formula  space group  functional  remark  predicted bandgap energy [eV]
K₂PbCdS₄  #121  ML-DD-r2SCANH with spin-orbit coupling  -  2.84
Fr₂KRhF₆  #7  ML-HSE06  -  4.56
SrAu₂SnGe  #129  ML-HSE06  -  0.00
TlRuF₆  #166  ML-HSE06  -  3.00
Fr₂EuSb₄O₁₂F  #148  ML-HSE06  -  3.57
Ag₆O₈(SO₄)  #216  ML-HSE06  -  0.00
H₂₂C₃₀BrN₄Cl₃O₉  #2  ML-HSE06  -  2.79
Cs₂ZrBr₄Cl₂  #12  ML-HSE06  -  3.92
LiMgIrH₆  #215  ML-HSE06  -  4.74
Ca₂CdCl₆  #12  ML-HSE06  -  5.55
AgPd4  I4/mmm  ML-HSE06  -  0.00
RbHf₃B₃Pd₃O₁₇  #12  ML-HSE06  -  2.91
AlFe₂SiAg₄S₈  #9  ML-HSE06  -  1.30
KNa₂TlCl₄  #10  ML-HSE06  -  4.54
K3SmOs2O9  P-3m1  ML-HSE06  4f levels left out  0.00
CaTl₂PbBi₂  #26  ML-HSE06  -  0.00